Estimated by a model fitted to DFT

β-Ga2O3 in C2/m, Ag on Ga's site next to Mo on Ga's site / ML-predicted HSE06 (remark: shallow levels aren't counted) / transition level ε(0/+) measured from the VBM 1.99 eV
rutile tin(IV) oxide, Sᵢ migration, -2 charge state / ML-r2SCAN / migration barrier 0.6 eV
monoclinic HfO2 in P21/c, Na on Hf's site next to Nb on Hf's site / ML-predicted HSE06 (remark: shallow levels aren't counted) / transition level ε(3-/2-) measured from the VBM 4.52 eV
4H-carborundum, La-F pair (La_C–Fᵢ) / surrogate HSE06 / Eb (La_C⁺ + Fᵢ⁻ -> (La_C-Fᵢ)⁰, energy cost of separating the pair) 1.92 eV
indium gallium zinc oxide in P2/m, monoclinic, Be-Li pair (Be_In–Liᵢ), an ordered alloy / ML-estimated HSE06 / Eb (Be_In⁻ + Liᵢ⁺ -> (Be_In-Liᵢ)⁰, energy cost of separating the pair) 0.92 eV
wurtzite GaN in P63mc, Na on Ga's site next to O on N's site / ML-HSE06 / Eb (neutral pair from neutral constituents, energy cost of separating the pair) 4.05 eV
rhombohedral lanthanum aluminium oxide, Be-Na pair (Be_La–Na_Al) / surrogate HSE06 / Eb (Be_La⁻ + Na_Al⁻ -> (Be_La-Na_Al)²⁻, energy cost of separating the pair) 0.99 eV
α-aluminum(III) oxide, Fe-Ga pair (Fe_Al–Ga_Al) / estimated HSE06 (remark: shallow levels aren't counted) / transition level ε(0/+) measured from the VBM 1.15 eV
monoclinic zirconium(IV) oxide in P2₁/c, monoclinic, La-Si pair (La_Zr–Si_O) / ML-predicted HSE06 / Eb (La_Zr⁻ + Si_O⁻ -> (La_Zr-Si_O)²⁻, energy cost of separating the pair) 0.14 eV
zinc-blende gallium monoarsenide, Snᵢ migration, +4 charge state / ML-r2SCAN / migration barrier 1.86 eV
cubic yttrium sesquioxide in Ia-3, cubic, Fe-Li pair (Fe_Y–Liᵢ) / surrogate HSE06 (remark: shallow levels aren't counted) / transition level ε(2-/-) measured from the VBM 5.62 eV
bulk 2H-tungsten(IV) sulfide, Cuᵢ migration, neutral / ML-predicted r2SCAN / migration barrier 0.63 eV
wurtzite beryllium monoxide, Tiᵢ migration, +2 charge state / ML-r2SCAN / migration barrier 1.25 eV
CuAu-I ordered In₀.₅Ga₀.₅As, Mn-Si pair (Mn_Ga–Si_Ga), an ordered alloy / ML-predicted HSE06 / Eb (Fermi energy at the conduction band edge, energy cost of separating the pair) 0.3 eV
β-trisilicon tetranitride, Zr-Mn pair (Zr_Si–Mnᵢ) / ML-estimated HSE06 (remark: shallow levels aren't counted) / transition level ε(2+/3+) measured down from the CBM 5.57 eV
diamond cubic elemental silicon, Se-Mn pair (Se_Si–Mnᵢ) / estimated HSE06 (remark: shallow levels aren't counted) / transition level ε(0/+) measured down from the CBM 0.09 eV
zinc-blende InP in F-43m, Al on In's site next to Zn on In's site / ML-predicted HSE06 / Eb (neutral pair from neutral constituents, energy cost of separating the pair) -0.03 eV
alpha-quartz SiO2 in P3221, Lu on Si's site next to Sc on Si's site / ML-HSE06 / Eb (Lu_Si⁰ + Sc_Si⁰ -> (Lu_Si-Sc_Si)⁰, energy cost of separating the pair) 1.1 eV
bixbyite In2O3 in Ia-3, Li on In's site next to interstitial O / estimated HSE06 (remark: shallow levels aren't counted) / transition level ε(2-/-) measured from the VBM 2.13 eV
2H-tungsten(IV) selenide in P6₃/mmc, hexagonal, K-Sr pair (K_W–Sr_W) / ML-HSE06 / Eb (Fermi energy at mid-gap, energy cost of separating the pair) 2.18 eV
wurtzite aluminium nitride in P6₃mc, hexagonal, Nb-S pair (Nb_Al–S_N) / estimated HSE06 / Eb (Nb_Al⁻ + S_N⁰ -> (Nb_Al-S_N)⁻, energy cost of separating the pair) 1.68 eV
ordered zinc-blende Si₀.₅Ge₀.₅, Coᵢ migration, neutral / surrogate r2SCAN / migration barrier 0.4 eV
bixbyite scandium sesquioxide, Feᵢ migration, +2 charge state / ML-estimated r2SCAN / migration barrier 1.39 eV
tetragonal strontium titanium trioxide in I4/mcm, tetragonal, B-S pair (B_Sr–S_O) / ML-estimated HSE06 / Eb (B_Sr⁺ + S_O⁴⁺ -> (B_Sr-S_O)⁵⁺, energy cost of separating the pair) 1.55 eV